Machine-learned estimates follow: all values approximate what the named method would give, and none is a calculation or measurement. Some random noise has been added.

In the ML-predicted HSE06 description of the defect in diamond-cubic Ge (Fd-3m) made by adding interstitial Au to a vacancy decorated with two Se on adjacent substitutional sites, the trapping energy (energy released when the neutral cluster binds one more neutral interstitial) is 3.3 eV.
As for the In(101)-on-C-ended WC(0001) interface carrying 1.2e15 B atoms per square centimetre (remark: this method has passed no lab check, and failed one on pairs that react), the relaxed work of adhesion with ML-predicted r²SCAN+rVV10 comes out at 1.0 J/m^2.
We report the ML-predicted HSE06 Eb for neutral defects (> 0 is attractive) for Te on O's site next to interstitial Cu in monoclinic HfO2 (P21/c) as 0.13 eV.
The ML-predicted HSE06 result for the binding energy of the complex (neutral pair from neutral constituents, energy cost of separating the pair) of a pair made of substitutional Au and an interstitial Ag atom in elemental silicon-I is 1.43 eV.
The ML-predicted HSE06 prediction for the complex binding energy for neutral defects (positive = bound) of a tellurium–fluorine defect pair (Te_As–F_i) in CuAu-I ordered InGaAs2 (P-4m2, an ordered alloy) is about 1.0 eV.
Question: For the CaGe2 (CaSi2 type)/Si(111) heterointerface hosting an interstitial Cu atom (remark: an idealized interface), what is the interface segregation energy in ML-predicted r2SCAN? Answer: about -0.71 eV.
Q: What is the ML-predicted r2SCAN work of adhesion (energy per area to part the interface into relaxed surfaces, leaving the impurity where the energy is lower) for Nb(110) on LiYF4(101) with Zr impurities at 1.3e15 cm⁻² where the two meet (remark: not checked against measurements)? A: 0.79 J/m^2.
For an interstitial Zr atom in the interfacial region of Pb/Si(111) (remark: an idealized interface), the interface segregation energy at the ML-predicted r2SCAN level of theory is -2.0 eV.
ML-predicted r²SCAN+rVV10 | a film of Au(111) on Ti-ended TiB2(0001) with a sheet density of 1.8e14 Zr atoms per cm² at the interface (remark: this method has passed no lab check, and failed one on pairs that react) | work of adhesion (energy per area to part the interface into relaxed surfaces, leaving the impurity where the energy is lower) | 4.59 J/m^2
In this work, the work of separation (relaxed separated slabs minus the joined interface, per unit area, with the impurity on its preferred side) for Ag(001) on HfC(001) with 7.5 F atoms per square nanometre where the two meet (remark: not checked against measurements) at the ML-predicted r2SCAN level is about 1.0 J/m^2.
According to ML-predicted r2SCAN, the relaxed work of separation (cost per unit area of detaching the film, with the impurity on the more favourable face) for an interface holding 1.8e14 atoms/cm² of N between Sb(0001) and Nb-ended NbB2(0001) (remark: not checked against measurements) equals 1.49 J/m^2.
This section concerns a zinc–yttrium defect pair (Zn_Si–Y_Si) in zinc-blende Si₀.₅Ge₀.₅ (an ordered alloy), whose binding energy (positive if they attract) (between neutral defects) in ML-predicted HSE06 is 1.00 eV.
What does ML-predicted HSE06 give for the association energy for neutral pair from neutral constituents (isolated defects minus complex) of Zn on Sn's site next to interstitial vanadium in alpha-SnO (P4/nmm)? about 0.90 eV.
With exchange and correlation described by ML-predicted r2SCAN, the segregation energy (energy change on moving the dopant from inside the semiconductor to its most stable interface site) for an extra Ag atom between lattice sites at the buried interface of V3Ge (relaxed from COD 1538974)-covered Si(110) (remark: an idealized interface) is -2.3 eV.
According to ML-predicted HSE06, the binding energy (positive if they attract) (between neutral defects) for Ba on Si's site next to interstitial Mo in 4H-SiC (P63mc) equals about 3.8 eV.
